Surrogate-model predictions

Calculations on the (Mn_i–Se_O) defect complex in wurtzite ZnO in P6_3mc with ML-HSE06 hybrid DFT yield an association energy for Se_O⁰ + Mn_i⁺³ -> (Se_O-Mn_i)⁺³ (energy cost of separating the pair) of 0.21 eV.
With ML-predicted HSE06 hybrid DFT, we obtain for the (Cr_i–N_O) defect complex in ordered Hf0.5Zr0.5O2 in Pc (chemically ordered alloy) an association energy for N_O⁻¹ + Cr_i⁺³ -> (N_O-Cr_i)⁺² (energy cost of separating the pair) of 1.47 eV.
Calculations on As on C's site next to Be on C's site in 3C-SiC in F-43m with ML-estimated HSE06 hybrid DFT yield an association energy for As_C⁺¹ + Be_C⁺¹ -> (As_C-Be_C)⁺² (energy cost of separating the pair) of 0.22 eV.
With ML-predicted HSE06 hybrid DFT, we obtain for the (C_i–Na_Ge) defect complex in quartz-type GeO2 (remark: shallow levels aren't counted) a (-2/-1) level's depth below the conduction band minimum of 1.59 eV.
With ML-predicted HSE06 hybrid DFT, we obtain for C on O's site next to Lu on Si's site in α-quartz SiO2 in P3221 an association energy for C_O⁰ + Lu_Si⁰ -> (C_O-Lu_Si)⁰ (energy cost of separating the pair) of 2.65 eV.
With estimated HSE06 hybrid DFT, we obtain for Hf on Ga's site next to interstitial H in wurtzite GaN in P63mc an association energy for neutral defects (energy cost of separating the pair) of 1.92 eV.
Calculations on the (Cl_i–Bi_Si) defect complex in c-Si with ML-predicted HSE06 hybrid DFT yield an association energy for Bi_Si⁰ + Cl_i⁰ -> (Bi_Si-Cl_i)⁰ (energy cost of separating the pair) of 0.58 eV.
Calculations on the (Sc_B–C_B) defect complex in zinc-blende BN with ML-predicted HSE06 hybrid DFT yield an association energy for Fermi level at the conduction band minimum (energy cost of separating the pair) of 1.06 eV.
With ML-predicted HSE06 hybrid DFT, we obtain for N on O's site next to Sn on Hf's site in monoclinic HfO2 in P21/c (remark: shallow levels aren't counted) a (+2/+3) level relative to the valence band maximum of 1.4 eV.
With ML-predicted HSE06 hybrid DFT, we obtain for the (W_Sn–Sb_Sn) defect complex in rutile SnO2 in P4_2/mnm an association energy for Fermi level at the conduction band minimum (energy cost of separating the pair) of 0.04 eV.
Calculations on the Nb–vacancy pair moving on the Mg sublattice in MgO in Fm-3m (rock-salt, +1 charge state) with surrogate HSE06 hybrid DFT yield a migration barrier of 3.51 eV.
With ML-predicted r2SCAN meta-GGA, we obtain for Mo diffusing interstitially in ZnTe in F-43m (zinc-blende, +3 charge state) a migration barrier of 1.12 eV.
Calculations on the (Ti_Zn–Na_Zn) defect complex in zinc-blende ZnSe in F-43m with ML-estimated HSE06 hybrid DFT yield an association energy for Fermi level in the middle of the gap (energy cost of separating the pair) of 0.62 eV.
With ML-estimated HSE06 hybrid DFT, we obtain for the (Co_i–Ca_Ga) defect complex in monoclinic Ga2O3 (remark: shallow levels aren't counted) a (0/+1) level relative to the valence band maximum of 2.93 eV.
With estimated HSE06 hybrid DFT, we obtain for the complex formed by a vanadium interstitial defect and a missing Ga atom in ZB GaAs an association energy for V_Ga⁻² + vanadium_i⁺¹ -> (V_Ga-vanadium_i)⁻¹ (energy cost of separating the pair) of 2.33 eV.
With ML-estimated HSE06 hybrid DFT, we obtain for the (O_i–Ga_Zr) defect complex in monoclinic ZrO2 in P2_1/c (remark: shallow levels aren't counted) a (-1/0) level's depth below the conduction band minimum of 3.75 eV.
With ML-HSE06 hybrid DFT, we obtain for the (W_Al–Cu_Al) defect complex in theta-Al2O3 in C2/m an association energy for Cu_Al⁰ + W_Al⁺³ -> (Cu_Al-W_Al)⁺³ (energy cost of separating the pair) of 0.17 eV.
With estimated HSE06 hybrid DFT, we obtain for S on O's site next to Zn on In's site in bixbyite In2O3 in Ia-3 (remark: shallow levels aren't counted) a (+1/+3) level relative to the valence band maximum of 1.42 eV.
Calculations on the (Ni_C–Ge_C) defect complex in cubic diamond (C) with surrogate HSE06 hybrid DFT (remark: shallow levels aren't counted) yield a (-1/0) level relative to the valence band maximum of 2.91 eV.
Calculations on the (Sn_Ti–As_O) defect complex in rutile (TiO2) with ML-predicted HSE06 hybrid DFT (remark: shallow levels aren't counted) yield a (+5/+7) level relative to the valence band maximum of 0.97 eV.
Calculations on Sn on Sc's site next to interstitial Cr in cubic Sc2O3 in Ia-3 with estimated HSE06 hybrid DFT yield an association energy for Fermi level in the middle of the gap (energy cost of separating the pair) of -0.21 eV.
Calculations on the (Na_i–Zr_Al) defect complex in wurtzite AlN in P6_3mc with estimated HSE06 hybrid DFT yield an association energy for Fermi level in the middle of the gap (energy cost of separating the pair) of -0.4 eV.
With ML-HSE06 hybrid DFT, we obtain for the (N_i–Na_Hf) defect complex in zircon-type HfSiO4 an association energy for Fermi level at the valence band maximum (energy cost of separating the pair) of 1.97 eV.
With ML-estimated HSE06 hybrid DFT, we obtain for the (Zr_Y–W_Y) defect complex in cubic Y2O3 an association energy for neutral defects (energy cost of separating the pair) of 0.57 eV.